Neural-network predictions for materials that may not exist:

With ML-r2SCAN+rVV10, we obtain for sodium strontium antimonide (Na4SrSb2) [R-3m] a hole mass of 0.67 m_0.
Calculations on Na2Cr(CO3)(PO4) [P2_1/m] with ML-r2SCAN+U+rVV10 yield an average effective mass of holes of 16.4 m_0.
Calculations on MoTeS3Cl [P-1] with ML-r2SCAN+rVV10 yield a hole mass of 2.02 m_0.
Calculations on C14H14F3PO2 [P-1] with ML-r2SCAN+rVV10 yield a hole mass of 12.1 m_0.
Calculations on lanthanum cadmium aluminum sulfide (La3CdAlS7) [P6_3] with ML-r2SCAN yield a hole mass of 1.57 m_0.
With ML-r2SCAN, we obtain for lanthanum scandium indium oxide (La24ScIn7O48) [Cm] a hole mass of 6.5 m_0.
With ML-r2SCAN, we obtain for zinc beryllium selenide (ZnBe4Se5) [P2_1] a hole mass of 0.72 m_0.
With ML-r2SCAN+rVV10, we obtain for As14H10Te6 [P-1] a hole mass of 1.10 m_0.
Calculations on Na2RuCl4F2 [C2/m] with ML-r2SCAN+rVV10 yield a hole mass of 3.9 m_0.
With ML-r2SCAN, we obtain for scandium yttrium oxide (Sc5Y11O24) [R3] a hole mass of 6.6 m_0.
Calculations on rubidium erbium neodymium sulfide (Rb2ErNdS4) [P2/m] with ML-r2SCAN+rVV10 yield a hole mass of 0.93 m_0.
With ML-r2SCAN, we obtain for cesium sodium niobium oxide (CsNa6NbO6) [R-3m] a hole mass of 5.8 m_0.
With ML-r2SCAN, we obtain for Pb4Ru2SO12 [R3m] a hole mass of 2.45 m_0.
With ML-r2SCAN+rVV10, we obtain for cesium silver gold arsenide (Cs3AgAu2As2) [C2/m] a hole mass of 1.08 m_0.
With ML-r2SCAN, we obtain for AgPd(BrO3)3 [P-1] a hole mass of 7.8 m_0.
Calculations on copper platinum gallium oxide (CuPt2GaO6) [P2_1] with ML-r2SCAN+U yield a hole mass of 4.6 m_0.
Calculations on thallium magnesium neptunium selenide (Tl2MgNpSe4) [P2/m] with ML-r2SCAN+rVV10 yield a hole mass of 0.57 m_0.
With ML-r2SCAN, we obtain for AgN3O4 [Pbca] a hole mass of 5.2 m_0.
With ML-r2SCAN, we obtain for indium rhodium fluoride (InRh2F9) [P321] a hole mass of 11.9 m_0.
With ML-r2SCAN, we obtain for Na2BeSiO4 [P2_1/c] a hole mass of 6.8 m_0.
With ML-r2SCAN+rVV10, we obtain for Rb8Sn3PbBr4F12 [Cmmm] a hole mass of 1.63 m_0.
With ML-r2SCAN, we obtain for ordered Rb0.25Na0.75H [I4/mmm] a hole mass of 1.55 m_0.
With ML-r2SCAN+rVV10, we obtain for rubidium silver bismuth chloride (RbAg2BiCl6) [R-3] a hole mass of 8.1 m_0.
With ML-r2SCAN, we obtain for Rb2KZrOF5 [I4mm] a hole mass of 4.7 m_0.
With ML-r2SCAN, we obtain for magnesium vanadium oxide (Mg5VO6) [P2/m] a hole mass of 14.0 m_0.
Calculations on BeAu2SiS4 [I222] with ML-r2SCAN+rVV10 yield a hole mass of 0.60 m_0.
With ML-r2SCAN, we obtain for thallium silver ruthenium fluoride (TlAgRuF6) [C2] a hole mass of 14.2 m_0.
With ML-HSE06 with spin-orbit coupling where it matters, averaged at 300 K, over all directions, we obtain for Na16Hg3Te8 [P4/mmm] an average hole effective mass (HSE06) of 0.78 m_0.
With ML-r2SCAN+rVV10, we obtain for GeSbBr8 [C2] a hole mass of 5.7 m_0.
Calculations on Sr3P2Se2S6 [P-3m1] with an ML model of a calculation of effective masses (r2SCAN on HSE06's structure, without spin-orbit coupling) yield an average effective mass of holes of 0.82 m_0.
Calculations on Sn16H34C9Br2O5 [P1] with ML-r2SCAN+rVV10 yield a hole mass of 2.98 m_0.
With ML-r2SCAN+rVV10, without spin-orbit coupling, averaged at 300 K, over all directions, we obtain for gallium rhodium oxide (GaRhO3) [R3c] an average effective mass of holes of 3.11 m_0.